Estimated by a model fitted to DFT

estimated HSE06 gives the first-neighbour pair formed by an interstitial Na atom and an extra Be atom between lattice sites in Hf0.5Zr0.5O2 in hafnia's polar orthorhombic form, with Hf and Zr in alternate (001) planes a neutral complex dissociation energy of 0.4 eV.
ML-estimated HSE06 gives interstitial oxygen beside palladium substituting for germanium in germanium a pair binding energy (Pd_Ge(0) + O_i(0) → Pd_Ge–O_i(0)) of 0.54 eV.
ML-predicted HSE06 predicts that tellurium substituting for nitrogen next to a missing nitrogen atom in β-Si3N4 has a binding energy (Fermi level at the valence band's top) of -0.84 eV.
ML-predicted HSE06 gives Sb in interstitial configuration with charge -1 in Si (Fd-3m) (diamond-cubic) a migration barrier of 0.84 eV.
surrogate HSE06 hybrid DFT gives interstitial Na next to interstitial vanadium (V, which isn't a vacancy) in HfSiO4 (I41/amd) (remark: shallow levels aren't counted) an ε(+/0) − Ev of 5.22 eV.
ML-r2SCAN gives F_int, q = -1 in TiO2 (I41/amd) (anatase) a long-range migration barrier of 0.54 eV.
ML-estimated HSE06 gives the In interstitial [+1] in β-Ga2O3 a kinetic barrier to long-range diffusion of 0.81 eV.
ML-predicted HSE06 gives B on Mg's site next to P on Mg's site in MgO (Fm-3m) a E_B (neutral) of 3.12 eV.
surrogate HSE06 predicts that Lu occupying one Zr site in the first coordination shell of an interstitial Li atom in monoclinic ZrO2 (remark: shallow levels aren't counted) has a transition level above valence band (0/-1) of 5.21 eV.
ML-HSE06 gives interstitial K next to interstitial Li in zinc-blende GaAs an association energy for K_i(+1) + Li_i(+1) + 2 e⁻ → K_i–Li_i(0) of -0.07 eV.
estimated HSE06 predicts that substitutional calcium on the gallium sublattice paired with substitutional hafnium on the indium sublattice in InGaZnO4 (P2/m) (an ordered alloy) has a defect-pair binding energy for Ca_Ga(0) + Hf_In(+1) → Ca_Ga–Hf_In(+1) of 0.21 eV.
ML-predicted HSE06 predicts that substitutional Al on the Ga site with Fe substituting for Ga as its nearest neighbour in zinc-blende GaP has a charge-conserving binding energy for Al_Ga(0) + Fe_Ga(0) → Al_Ga–Fe_Ga(0) of 0.05 eV.
ML-HSE06 gives Se on N's site next to interstitial Cr in wurtzite AlN (P63mc) (remark: shallow levels aren't counted) a E(+4/+3) − E_VBM of 0.19 eV.
ML-estimated HSE06 predicts that Si-site Zr with an adjacent Si vacancy in the +4 charge state in 4H-SiC has a migration barrier of 4.55 eV.
estimated HSE06 gives Ti occupying one Hf site and Mo on the Hf sublattice side by side in ferroelectric orthorhombic HfO2 an energy lowering upon pairing, Mo_Hf(-1) + Ti_Hf(-2) → Mo_Hf–Ti_Hf(-3) of -0.08 eV.
ML-HSE06 gives the Be_Y substitutional defect paired with a single Mn interstitial at nearest-neighbour distance in cubic Y2O3 (Ia-3) a stabilization energy of the pair in Be_Y(-1) + Mn_i(+1) → Be_Y–Mn_i(0) of 1.53 eV.